Approximate values from a learned model for known or invented materials (not first-principles results).

Nb₂RePb₂C [Cmmm] was studied in ML-r²SCAN, where its elastic modulus equals 81 GPa. Within ML-r²SCAN, CePdSi [P4/nmm] is found to have an elastic modulus of 88 GPa. Na₁₆Ti₂Zn₂SiSnSb₁₂ [I4̄] was studied in ML-r²SCAN, where its elastic modulus equals 32.5 GPa. Within ML-r²SCAN, Ni₄Zn₃Ge [P4/mmm] is found to have an elastic modulus of 135 GPa.